Machine-learning estimates, not calculations

According to ML-predicted HSE06, a vacancy of Al next to interstitial Cu in θ-Al2O3 (C2/m) has a binding energy Eb (positive = bound) for V_Al²⁻ + Cu_i²⁺ -> (V_Al–Cu_i)⁰ of 4.54 eV.